Estimated by a model fitted to DFT

{"formula": "GeO2", "sg": "P3121", "case": "0 state of the interstitial Co atom, α-quartz", "xc": "ML-estimated r2SCAN", "long-range migration barrier [eV]": 0.4}
{"formula": "α-SnO", "sg": "P4/nmm", "case": "F_O substitutional defect adjacent to Li at an interstitial site", "xc": "ML-estimated HSE06", "defect-pair binding energy for F_O(+1) + Li_i(+1) → F_O–Li_i(+2) [eV]": -0.18}
{"formula": "h-BN", "case": "sodium interstitial beside chlorine on the nitrogen site", "xc": "estimated HSE06", "E_B (neutral) [eV]": 1.81}
{"formula": "diamond", "case": "Mg_C-Mo_C complex", "xc": "ML-estimated HSE06", "energy gain upon Mg_C(0) + Mo_C(+2) → Mg_C–Mo_C(+2) [eV]": 4.6}
{"formula": "α-Al2O3", "case": "Nb_Al-Nb_Al pair", "xc": "ML-predicted HSE06", "binding energy (positive if they attract) (Nb_Al(0) + Nb_Al(0) → Nb_Al–Nb_Al(0)) [eV]": 1.16}
{"formula": "bixbyite Y2O3", "case": "Sr substituting for Y next to Zn at an Y site", "xc": "estimated HSE06", "remark": "shallow levels aren't counted", "(-2/-4) level measured from the valence band maximum [eV]": 5.65}
{"formula": "rutile SnO2", "case": "nearest-neighbour configuration of Mg on the Sn sublattice and Lu occupying one Sn site", "xc": "ML-estimated HSE06", "complex binding energy, Lu_Sn(-1) + Mg_Sn(-2) → Lu_Sn–Mg_Sn(-3) [eV]": -0.74}
{"formula": "zinc-blende ZnTe", "case": "mobile interstitial Si in the +4 charge state", "xc": "ML-estimated HSE06", "rate-limiting migration barrier [eV]": 1.5}
{"formula": "wurtzite BeO", "case": "Ge at a Be site next to substitutional La on the Be sublattice", "xc": "estimated HSE06", "binding energy (positive if they attract) (between neutral defects) [eV]": 1.23}
{"formula": "HfZrO4", "sg": "Pc", "case": "C on O's site next to Ge on Zr's site, an ordered alloy", "xc": "ML-predicted HSE06", "binding energy (positive if they attract) (C_O(+4) + Ge_Zr(0) → C_O–Ge_Zr(+4)) [eV]": 2.19}
{"formula": "α-quartz SiO2", "case": "Ge substituting for Si paired with Sb replacing a Si atom", "xc": "ML-estimated HSE06", "remark": "shallow levels aren't counted", "transition level above valence band (+1/-1) [eV]": 4.62}
{"formula": "polar orthorhombic HfO2", "case": "B substituting for Hf next to Zr in place of one Hf atom", "xc": "ML-HSE06", "pair binding energy (B_Hf(-3) + Zr_Hf(0) → B_Hf–Zr_Hf(-3)) [eV]": 0.19}
{"formula": "zinc-blende AlAs", "case": "I occupying one As site as a nearest neighbour of the Li-on-Al substitution", "xc": "surrogate HSE06", "binding energy (positive if they attract) (Fermi level at mid-gap) [eV]": 2.04}
{"formula": "bixbyite In2O3", "case": "complex of Ag replacing an In atom and Mo on the In site", "xc": "ML-estimated HSE06", "binding energy associated with Ag_In(0) + Mo_In(+3) → Ag_In–Mo_In(+3) [eV]": 0.47}
{"formula": "wurtzite GaN", "sg": "P63mc", "case": "interstitial C atom directly beside the Li_i defect", "xc": "ML-HSE06", "Fermi-level-dependent binding energy at the conduction band's bottom [eV]": 1.34}
{"formula": "β-Si3N4", "sg": "P63/m", "case": "nearest-neighbor pair of a potassium interstitial and arsenic in place of one silicon atom", "xc": "ML-HSE06", "neutral-state association energy [eV]": 3.8}